Machine-learning estimates, not calculations

crystal & system & method & remark & result \\
\hline
cubic CaF2 & interstitial N atom adjacent to the O_i defect & ML-HSE06 & shallow levels aren't counted & transition level above valence band (0/-1) 4.16 eV \\
2H-WS2 & complex of F at a site normally held by S and Se at a site normally held by S at nearest-neighbour separation & ML-predicted HSE06 & - & pair binding energy (F_S(-1) + Se_S(0) → F_S–Se_S(-1)) 0.17 eV \\